Within ML-r²SCAN+rVV10 with HSE06 band edges, Ge on Si's site in SiGeS3 [P21/c] (in the growth that favours it most) (remark: further charges may be stable) is found to have a defect formation energy at the valence band maximum (q = -1) of 2.5 eV. A N interstitial (N(i)) in C7H6N2S [P21/m] (in the growth that favours it most) was studied in ML-r²SCAN with HSE06 band edges (remark: further charges may be stable), where its defect formation energy at the valence band maximum (q = -1) equals 5.4 eV. Pb on Bi's site in BaBiCoO4 [P212121] (in the growth that favours it most) was studied in ML-r²SCAN with HSE06 band edges (remark: further charges may be stable), where its defect formation energy at the valence band maximum (q = -1) equals 2.2 eV. Within ML-r²SCAN with HSE06 band edges, a Te monovacancy (VTe) in Ag2SnSiTeSe3 [Cm] (in the growth that favours it most) (remark: further charges may be stable) is found to have a defect formation energy at the valence band maximum (q = -1) of 2.2 eV.